Estimates, from a fitted model

# ML-estimated formation enthalpy [eV/atom]; ML-estimated coefficient of thermal conductivity [W/m·K]; ML-estimated Youngs modulus [gigapascals]; ML-estimated Debye temperature [K]
Dy₃S₅Tl -2.01 1.2 73 230
Au0.15Pd0.15S0.56O0.14 -0.23 3.1 34.8 187
Cd₃Ga₂O₈ -1.46 4.7 121 380
Na₃RhO₃ -1.46 2.4 71 363
Li₅PO₅ -2.57 3.4 124 717
SrH₂SO₅ -1.98 1.4 51 361
Cu₃Zn (#225) -0.09 220 120 318
AgTe₂ -0.05 6.6 42.8 167
EuSF -3.07 2.6 105 306
Ba3O4 -2.59 1.3 72 260
Au₅₁Hf₁₄ -0.47 26 128 193
ErHf₂ -0.10 14 103 213
dihafnium nitride -1.39 25 268 349
Ba₆Y₃Nb₃P₂O₂₃ -3.34 1.2 127 386
LaNb₃Se₉ -1.09 1.0 76 236
Cr₃Ge₂ -0.12 2.5 170 445
ZnH2 0.04 5.0 39.4 326
CoTeH₂O₅ -1.20 3.0 102 417
Y₅Si₂₄ -0.22 15 127 493
PdP -0.49 18 134 295
CsK₉B₄O₁₁ -2.26 1.3 38.1 298
digold trisulfide 0.00 3.1 37.0 165
PtFe₂ -0.15 40 163 290
potassium hexafluorostannate(IV) -2.98 2.6 34.3 257